Machine-learning estimates, not calculations

surrogate r2SCAN+rVV10 predicts that an YGe(001) (Cmcm)/Sb2Te3(0001) (R-3m) stack (remark: this method failed a lab check: work of separation) has an interfacial work of separation of 0.87 J m-2. surrogate r2SCAN+rVV10 predicts that a Zr(10-10) (P63/mmc)/IrGe4(10-11) (P3121) stack has an interfacial work of separation of 3.51 J m-2. surrogate r2SCAN+rVV10 predicts that a Sb(0001) (R-3m)/NbTe2(20-1) (C2/m) stack has an interfacial work of separation of 0.33 J m-2. surrogate r2SCAN+rVV10 predicts that Fd-3m Ti2C(111) on Pm-3m RbCaF3(100) (remark: this method failed a lab check: work of separation) has an interfacial work of separation of 0.9 J m-2. surrogate r2SCAN+rVV10 gives an AuSn(10-11) (P63/mmc)/MoSi2(001) (I4/mmm) stack an interfacial work of separation of 1.98 J m-2. surrogate r2SCAN+rVV10 predicts that a Pd20Te7(01-12) (R-3)/CoB(110) (Pnma) stack has an interfacial work of separation of 3.3 J m-2. surrogate r2SCAN+rVV10 predicts that an AcOBr(001) (P4/nmm)/CaO2(001) (I4/mmm) stack has an interfacial work of separation of 0.25 J m-2. surrogate r2SCAN+rVV10 gives an AlAs(110) (F-43m)/PtP2(110) (Pa-3) stack an interfacial work of separation of 1.83 J m-2.